Within ML-r2SCAN, hexagonal B4Ir6Sr (P6/mmm) is found to have an estimated E_gap of 0.00 eV. Antisite Bi on the Cu sublattice in tetragonal BiCuS2 (P-4m2) was studied in ML-r²SCAN with HSE06 band edges (remark: further charges may be stable), where its charge-state transition level (0/1+) referenced to the VBM equals 1.03 eV. Within ML-r2SCAN, Sc3O4 (P321) is found to have an electrical resistivity at 300 K of 80 uOhm cm. Within ML-r²SCAN+U, Er2Mn2O7 (Fd-3m) (at 300 K) is found to have a kL (no isotope scattering) of 4.8 W m-1 K-1.